1. Y2ZrO5 in C2/m: ML-r2SCAN mass per unit volume 5.22 g/cc